Output of a DFT surrogate.

When CaPdAl (space group P-6m2) is calculated with ML-r2SCAN, the width of hyperbolic range is 0.000 eV.
We ran ML-r2SCAN on CaZn2InSn (space group I4mm) and found that its width of hyperbolic range is 0.383 eV.